Machine-learning estimates for materials that may not exist (not calculations).

According to ML-DFT-r2SCAN, Ga2Ge2O7 (space group C2/c) has a highest zone-center longitudinal optical phonon frequency of 976 cm-1.
According to ML-DFT-r2SCAN, Sr6Sc5Cu3Pd12Ru4Rh4 (space group Amm2) has a CIE L* of 79.
According to ML-r2SCAN + spin-orbit coupling, AcHS2 (space group R3m) has a valence-band spin-splitting energy of 0.6 meV.
At the ML-HSE06 + spin-orbit coupling level, the In0.25Ga0.75As0.75Sb0.25/GaAsSb (Sb fraction 0.75) heterojunction on InAs(001) shows a predicted Eg(GaAs0.25Sb0.75) of 0.40 eV.
At the ML-DFT-r2SCAN level, CaZn (space group Pnma) shows a root-mean-square Fermi velocity of 5.4 ×10⁵ m/s.
At the ML-DFT-r2SCAN level, AlSeS (space group Pmn21) shows a frequency of the most intense IR-active phonon of 358 cm-1.
At the ML-DFT-r2SCAN level, the v_Ta^× defect in TaV3 (space group P-6m2) (Ta-rich conditions) shows a ΔEf without atomic relaxation of 3.7 eV.
At the ML-DFT-r2SCAN level, La3Zr48Sc3CrSi18 (space group Pmmm) shows an Im ε_inter at ħω = 1 eV of 41.
According to ML-DFT-r2SCAN, Y2Ni3PtAs4 (space group P-4m2) has a longitudinal wave velocity of 4.7 km/s.
According to ML-DFT-r2SCAN, NdTaO4 (space group Aea2) has a stiffness matrix element C13 of 113 GPa.
At the ML-DFT-r2SCAN level, MgRuSn (space group I4mm) shows a stiffness matrix element C33 of 182 GPa.
At the ML-DFT-r2SCAN level, VCu6Ga (space group P-6m2) shows a cohesive energy including spin-orbit coupling of 3.9 eV/atom.
At the ML-r2SCAN+rVV10 level, Rb6CaS4 (space group P63mc) shows an effective hole mass along the crystallographic c axis of 2.5 mₑ.
According to ML-r2SCAN shifted to the HSE06 gap, BeCl2 (space group P21/c) has an E_onset (direct absorption, α = 1/μm) of 7.8 eV.
At the ML-DFT-r2SCAN level, the Zr6O11(100) surface (space group Pmm2) (from the bulk band edges) shows an EA of 2.4 eV.
At the ML-r2SCAN+U level, BaPdVF6 (space group P-31c) (at 300 K) shows a wavenumber below which vibrational modes carry 50% of the heat current of 40 cm-1.
At the ML-r2SCAN+rVV10 level, Ag2Sb4S3Cl2 (space group P21/m) shows a Poisson's ratio (μ) of 0.34.
According to ML-r2SCAN+rVV10, C6H20N2O9Pd (space group P-1) has a predicted spin-orbit-corrected direct band-gap energy of 3.0 eV.
According to ML-r2SCAN+rVV10, K2Ir(OH)6 (space group P-1) has a mean-field transition temperature TMF of 6 K.
At the ML-DFT-r2SCAN level, LaPdGe2 (space group Immm) shows a stiffness matrix element C66 of 47 GPa.
According to ML-r2SCAN + spin-orbit coupling, Ga2PbIBrF2 (space group Imm2) has a valence-band spin-splitting energy of 15.9 meV.
According to ML-r2SCAN+U, the (21-1) surface of ZnGaF5 (space group C2/c) (from the bulk band edges) has an EA of 4.6 eV.
At the ML-r2SCAN+rVV10 with HSE06 band edges level, Pmmn Cu3Al(001) on F-43m BeSe(111)A (remark: this method failed a lab check) shows a hole barrier height of 1.5 eV.
According to ML-DFT-r2SCAN, Ba2Nb8CoIr7 (space group I4122) has a vibrational Helmholtz energy A_vib at 100 K of 21 meV per atom.